# Learned estimates of DFT results for real and hypothetical materials

We ran ML-DFT-r2SCAN on monoclinic Sc₂Ag₂Au (C2/m, No. 12) and found that its avg. Im ε_inter for λ from 800 to 2500 nm is 31.7.
We ran ML-DFT-r2SCAN on cubic Cu₃Bi₂S₂ (I2₁3, No. 199) and found that its avg. Im ε_inter for λ from 800 to 2500 nm is 25.0.
We ran ML-DFT-r2SCAN on rhombohedral MgScTl₄Cu₁₇Si (R3̄m, No. 166) and found that its avg. Im ε_inter for λ from 800 to 2500 nm is 56.6.
When tetragonal YAg₂Si₂ (P4/nmm, No. 129) is calculated with ML-DFT-r2SCAN, the avg. Im ε_inter for λ from 800 to 2500 nm is 28.4.
We ran ML-DFT-r2SCAN on tetragonal LaCoPtGe₂ (P4/nmm, No. 129) and found that its avg. Im ε_inter for λ from 800 to 2500 nm is 32.4.
We ran ML-DFT-r2SCAN on monoclinic La₁₅Au₁₂CN₂ (C2, No. 5) and found that its avg. Im ε_inter for λ from 800 to 2500 nm is 37.8.
When tetragonal Y₃Mg₁₁Cr₈Ir₆ (I4/mmm, No. 139) is calculated with ML-DFT-r2SCAN, the avg. Im ε_inter for λ from 800 to 2500 nm is 37.9.
When LaZn2AlGe (P4/nmm) is calculated with ML-DFT-r2SCAN, the avg. Im ε_inter for λ from 800 to 2500 nm is 36.1.
When tetragonal V₄MoRh₅ (I4₁/amd, No. 141) is calculated with ML-DFT-r2SCAN, the avg. Im ε_inter for λ from 800 to 2500 nm is 49.0.
We ran ML-DFT-r2SCAN on VCo2Ir (Cmcm) and found that its avg. Im ε_inter for λ from 800 to 2500 nm is 49.0.
When tetragonal ZnGa₆FePt₂₄ (I4̄m2, No. 119) is calculated with ML-DFT-r2SCAN, the avg. Im ε_inter for λ from 800 to 2500 nm is 45.8.
When tetragonal LaPtGa₂Si (I4mm, No. 107) is calculated with ML-DFT-r2SCAN, the avg. Im ε_inter for λ from 800 to 2500 nm is 31.7.